Surrogate-model predictions for materials that may not exist (not calculations):

## a-Ta23.4Y6Zr4.5Sr3.8O26.2N36.1
ML-r²SCAN with HSE06's shift results
remark: a learned potential made the glass; this method failed a lab check
estimated optical band gap (Tauc): 3.12 eV

## a-(Ti0.51Si0.3Ge0.19)O2
ML-r²SCAN with HSE06's shift results
remark: a learned potential made the glass; this method failed a lab check
estimated optical band gap (Tauc): 4.46 eV